Estimates, from a fitted model

ML-estimated band gap [eV]
TbBa₂RuO₆: 1.33
ReY2O6: 1.57
Ag₆TeSe₀.₀₅S₄.₉₅O: 1.33
SrCuSCl: 2.88
La₁.₈Nd₁.₂GaCuSe₇: 1.77
BaLu₁.₈Sm₀.₂O₄: 4.93
Na₂Sb₄O₁₁: 3.36
YH6Sr2NO9: 4.14
Li0.8Ag0.2AlSe2: 3.32
Br₃MgK₀.₉Cs₀.₁: 6.16
Sc₀.₇Tb₀.₃VO₄: 3.40
Ag2CdSi0.99Ge0.01Te4: 1.38
Tb2SiS5: 2.66
Cr₀.₇₆Ta₀.₂₄S₂: 0.75
TlIn₀.₈Cr₀.₂Se₂ (I4/mcm, tetragonal): 1.38
Cu1.75Ag0.25Cr2GeSe6: 0.86